Machine-learning estimates, not calculations

## P4/mmm TiAlN2(001) [rock salt (100)] on Fm-3m KI(110)
ML-predicted r2SCAN+rVV10 results
remark: this method failed a lab check: work of separation
work of separation per unit area: 0.4 J/m2